Compound  Space group  Functional  Result
Au2Ba5Ga2Pd6Sn2  C2/m, #12  ML-DFT-r2SCAN  C_abs/V of a small sphere in water (700–1350 nm) 6.97 μm²/μm³
Ca2Ir3As4  Fmmm  ML-DFT-r2SCAN  absorptive part of the interband relative permittivity at 5 eV 9.3
Cl2KO4P3  Amm2, #38  ML-r²SCAN shifted to the HSE06 gap  Δn(589 nm) 0.200
Mn3Zn2GaAu3  P-3m1  ML-DFT-r2SCAN  μ_0M_s 0.590 T